Surrogate-model predictions

At the ML-r2SCAN+rVV10 level, P4/mmm TaRu(101) on Fm-3m Ni(100) shows an ideal work of separation of 4.92 J/m2.
According to ML-r2SCAN+rVV10, Fm-3m TaN(100)/Pm-3m CsPbCl3(100) (remark: this method failed a lab check: work of separation) has an ideal work of separation of 0.79 J/m2.
According to ML-r2SCAN+rVV10, Pm-3m Fe4N(111)/F-43m InSb(110) (remark: this method failed a lab check: work of separation) has an ideal work of separation of 2.18 J/m2.
According to ML-r2SCAN+rVV10, I-42d AgInSe2(101)/Fm-3m BaF2(110) has an ideal work of separation of 0.44 J/m2.
According to ML-r2SCAN+rVV10, Fm-3m LaH2(111)/I4/mmm MoSi2(110) has an ideal work of separation of 2.21 J/m2.
According to ML-r2SCAN+rVV10, a Cr(110) coating on NbB(010) (remark: this method has passed no lab check, and failed one on pairs that react) has an ideal work of separation of 4.07 J/m2.
According to ML-r2SCAN+rVV10, Fm-3m VN(100)/P6_3mc InN(11-20) (remark: this method failed a lab check: work of separation) has an ideal work of separation of 1.61 J/m2.
According to ML-r2SCAN+rVV10, Pm-3m YMg(110)/I4/mcm Mo5Ge3(101) has an ideal work of separation of 2.93 J/m2.
According to ML-r2SCAN+rVV10, P63/mmc Nb4AlC3(0001) on P63mc BeO(10-10) (remark: this method failed a lab check: work of separation) has an ideal work of separation of 1.36 J/m2.
According to ML-r2SCAN+rVV10, I4/mcm W2B(101)/Cmcm YGe(111) has an ideal work of separation of 3.39 J/m2.
At the ML-r2SCAN+rVV10 level, P-31m CaSb2O6(10-11)/Fm-3m SrF2(111) shows an ideal work of separation of 1 J/m2.
According to ML-r2SCAN+rVV10, Sr(001) on WSi2(110) (molybdenum disilicide structure) (remark: this method has passed no lab check, and failed one on pairs that react) has an ideal work of separation of 1.67 J/m2.
At the ML-r2SCAN+rVV10 level, P6_3/mmc MnSb(10-10)/P-4m2 Si3Ge(210) [diamond structure (310)] (remark: this method failed a lab check: work of separation) shows an ideal work of separation of 1.82 J/m2.
At the ML-r2SCAN+rVV10 level, a Be(0001) coating on baddeleyite-structured HfO2(001) (remark: this method failed a lab check: a work of adhesion's change between two substrates) shows an ideal work of separation of 1.31 J/m2.
According to ML-r2SCAN+rVV10, Fd-3m TiW(100) [bcc (100)] on Pm-3m TiRu(110) has an ideal work of separation of 4.35 J/m2.
At the ML-r2SCAN+rVV10 level, I4/mmm In(110) on F-43m BAs(100) (remark: this method failed a lab check: work of separation) shows an ideal work of separation of 1.86 J/m2.
At the ML-r2SCAN+rVV10 level, Fd-3m ScNi2(110)/P4/mcc TaTe4(100) shows an ideal work of separation of 2.06 J/m2.
At the ML-r2SCAN+rVV10 level, Cmcm ZrSi(111) on P63/mmc Mg(10-10) shows an ideal work of separation of 1.69 J/m2.
According to ML-r2SCAN+rVV10, P-6m2 WC(10-10)/P2_1/c XeF4(10-2) (remark: this method failed a lab check: work of separation) has an ideal work of separation of 0.93 J/m2.
According to ML-r2SCAN+rVV10, I4/mcm Ta5Ge3(110)/P3_121 GaAsO4(01-12) (remark: this method failed a lab check: work of separation) has an ideal work of separation of 3.32 J/m2.
According to ML-r2SCAN+rVV10, CoAl(110) on CoSi2(111) (fluorite structure) (remark: this method has passed no lab check, and failed one on pairs that react) has an ideal work of separation of 3.65 J/m2.
At the ML-r2SCAN+rVV10 level, P-6m2 WC(10-10)/R-3m NaRhO2(10-14) (remark: this method failed a lab check: work of separation) shows an ideal work of separation of 2.14 J/m2.
According to ML-r2SCAN+rVV10, R-3m Ba3Nb2O8(0001) on P-3m1 Ba5Ta4O15(0001) has an ideal work of separation of 1.61 J/m2.
At the ML-r2SCAN+rVV10 level, a Na(110) coating on rutile-structured SiO2(100) (remark: this method failed a lab check: a work of adhesion's change between two substrates) shows an ideal work of separation of 0.73 J/m2.
According to ML-r2SCAN+rVV10, Pnma MoO3(100)/I4/mmm BaO2(001) has an ideal work of separation of 0.57 J/m2.
According to ML-r2SCAN+rVV10, Pm-3m NdZn(100)/P6_3/mmc MoTe2(0001) (remark: this method failed a lab check: work of separation) has an ideal work of separation of 1.28 J/m2.
According to ML-r2SCAN+rVV10, Fm-3m TaN(100) on I-42d ZnSnP2(110) (remark: this method failed a lab check: work of separation) has an ideal work of separation of 1.53 J/m2.
At the ML-r2SCAN+rVV10 level, P-4m2 Si3Ge(112) [diamond structure (110)]/P2_1/m Bi2In4S9(001) shows an ideal work of separation of 1.71 J/m2.
At the ML-r2SCAN+rVV10 level, a Nb(110) coating on ZnTiO3(10−14) (remark: this method failed a lab check: a work of adhesion's change between two substrates) shows an ideal work of separation of 2.7 J/m2.
At the ML-r2SCAN+rVV10 level, I4/mcm Ba3TiS5(001)/Fm-3m KF(100) shows an ideal work of separation of 0.35 J/m2.
At the ML-r2SCAN+rVV10 level, Imm2 Cu2SnTe3(010)/F-43m ZnS(110) (remark: this method failed a lab check: work of separation) shows an ideal work of separation of 0.23 J/m2.
According to ML-r2SCAN+rVV10, R-3m Bi(0001) on F-43m GaAs(111)B (remark: this method failed a lab check: work of separation) has an ideal work of separation of 0.58 J/m2.